According to ML-r2SCAN, Rh-doped Pt at 600 K has a grain-boundary segregation free energy ΔG_seg of 0.07 eV.
According to ML-PBE0, Ba2Hf3O8 in P1 has a static εr of 16.8.
According to ML-r2SCAN, Cu2MoTe4 in I-42m has an effective mass of electrons of 1.16 m_e.
At the ML-r2SCAN level, Ca2Co5Ge4 in Fmmm shows a bulk modulus K of 99 GPa.
According to ML-r2SCAN, Ti6MoPd in I4/mmm has a heat of formation of -0.16 eV atom⁻¹.
At the ML-r2SCAN level, Si5Se6S4 in P4/n (at 300 K) shows a lattice contribution to thermal conductivity in the isotopically pure limit of 1.38 W/m·K.
At the ML-r2SCAN level, Au5BiSr6 in Cmmm shows a shear modulus of elasticity of 19.1 GPa.
At the ML-r2SCAN level, a-Si21.9Ta7.2La3.6O67.3 (remark: a learned potential made the glass) shows an estimated band gap including tail states of 4.08 eV.
At the ML-r2SCAN+rVV10 level, amorphous bismuth-germanium-arsenic-selenium (81 at.% Bi, 6 at.% Ge, 9 at.% As and 4 at.% Se) (remark: a learned potential made the glass) shows an E of 28.0 GPa.
According to ML-r2SCAN, SrCa2Au3 in Cmmm has an estimated E_gap of 0.00 eV.
At the ML-r2SCAN level, Sr2Hf2Ge3O12 in I41/acd shows a shear modulus of elasticity of 70 GPa.
According to ML-r2SCAN, ordered ScAs0.2Sb0.8 in Immm has a plasma energy ħω_p of 2.60 eV.
At the ML-r2SCAN with HSE06 band edges level, the La3Sn7/diamond(100) contact (remark: this method failed a lab check) shows a barrier height ΦBn of 4.43 eV.
At the ML-r2SCAN level, Ba2SrBiO6 in P-31c shows an estimated E_gap of 0.00 eV.
According to ML-r2SCAN+rVV10, Sr-gehlenite (Al2O7SiSr2) in P-421m has an effective mass of electrons of 0.45 m_e.
According to ML-r2SCAN on a learned potential's paths, V_{Pt} migration in La3PtSn3 in Cmmm (path: the easiest) has an activation energy for migration of 1.85 eV.